Estimated by a model fitted to DFT

{"formula": "β-Ga2O3", "case": "Li at a site normally held by Ga and the Ni interstitial side by side", "xc": "surrogate HSE06", "neutral binding energy [eV]": 5.77}
{"formula": "bixbyite In2O3", "case": "Cl atom occupying an O site paired with a V_O vacancy", "xc": "surrogate HSE06", "complex binding energy, Cl_O(+1) + v_O(+2) → Cl_O–v_O(+3) [eV]": -0.49}